Estimated by a model fitted to DFT

trigonal Sc2C(0001) on tetragonal YPO4(110); ML-predicted r2SCAN+rVV10 (remark: this method failed a lab check: work of separation); work of separation (WoS): 1.62 J m-2